Estimates, from a fitted model

# ML-estimated band gap energy [eV]; ML-estimated Young's modulus [GPa]; ML-estimated characteristic Debye temperature [kelvins]
Al5C2.88Si0.12N 2.3 264 781
Br2 Cl4 Pb1 Rb2 2.6 16.2 132
O2 Te1 Tm2 2.1 106 269
Cs3 F1 O4 W1 4.8 30.6 165
C1 Cd1 Cl1 K1 O3 4.9 52 291
As2 Li1 Sb1 0.8 41.6 236
Cl6 K1 Rb2 Tm1 (Fm-3m, cubic) 6.8 23.6 182
Ga1.49In0.51Se3 2.3 52 221